Estimates from a network trained on simulations for real and hypothetical materials (not first-principles results).

1. B₀.₇₄Si₀.₂₆O₁.₆₃ glass: ML-r2SCAN+rVV10 (remark: a learned potential made the glass) mean bond distance 1.458 angstrom
2. amorphous Ni69N19Nb12: ML-r2SCAN (remark: a learned potential made the glass) mean bond distance 2.465 angstrom
3. Hf₀.₄Sc₀.₃₄Zr₀.₂₆OxNy glass (N/(N+O) = 0.49): ML-r2SCAN+rVV10 (remark: a learned potential made the glass) mean bond distance 2.140 angstrom
4. amorphous Si74Hf26 oxynitride with 37% N: ML-r2SCAN+rVV10 (remark: a learned potential made the glass) mean bond distance 1.827 angstrom